# Neural-network predictions for possibly hypothetical materials

Compound & Space group & Case & Method & Remark & Result \\
\hline
a-Te48Sb41Si11 & - & - & ML-r2SCAN+rVV10 & a learned potential made the glass & E_form 0.0 eV atom⁻¹ \\
Hf6H3FN2O5 & P2_1 & - & ML-hybrid DFT (HSE06) & - & estimated bandgap 0.1 eV \\
amorphous As19Sb12Se69 & - & - & ML-r2SCAN+rVV10 & a learned potential made the glass & Young's modulus (Y) 16 GPa \\
Cu3Au(111) on Pd2Si(0001) (Fe2P structure) & - & - & ML-r2SCAN+rVV10 & this method failed a lab check & ideal work of separation 2.8 J/m² \\
BiAlO3 & Pm-3m & O migration by the vacancy mechanism, charge: -2, path: the easiest & ML-HSE06 on a learned potential's paths & - & activation energy for migration 0.7 eV \\
Al2Sc3TaS2 & P3m1 & - & ML-DFT (r2SCAN) & - & free-carrier plasma frequency 3.0 eV \\
cubic SrTl(111) with a tetragonal chromium dioxide (100) overlayer & - & - & ML-r2SCAN+rVV10 & this method failed a lab check & ideal work of separation 3.0 J/m² \\
β-ThCl4(101) with a B1 lanthanum bismuthide (100) overlayer & - & - & ML-r2SCAN+rVV10 & this method failed a lab check & ideal work of separation 0.4 J/m² \\
MoZrN2 & P-6m2 & - & ML-DFT (r2SCAN) & - & modulus of rigidity 181 GPa \\
(10-12)-oriented Pd8CuZn3Al6Zr3 surface & P31m & - & ML-DFT (r2SCAN) & - & workfunction 4.3 eV \\
(001)-oriented Ga3Pd2Mg2 surface & C2/m & - & ML-DFT (r2SCAN) & - & surface energy σ 1.0 J/m² \\
(010)-oriented SnTe2O5 surface & Pbcn & - & ML-r2SCAN+rVV10 & - & IP 5.7 eV \\
SnPt6Cr & P4/mmm & - & ML-DFT (r2SCAN) & - & enthalpy of formation -0.3 eV atom⁻¹ \\
ScAl3 & Immm & (015) surface & ML-DFT (r2SCAN) & - & surface energy σ 1.4 J/m² \\
F-43m LiAlGe(110) on Fd-3m C(100) & - & - & ML-r2SCAN+rVV10 with HSE06 band edges & - & valence band offset (LiAlGe relative to C) 0.9 eV \\
Pb3HfBaO9 & R3m & Ba(i) diffusion, ion charge: 2, path: the easiest & ML-HSE06 on a learned potential's paths & - & activation energy for migration 1.0 eV \\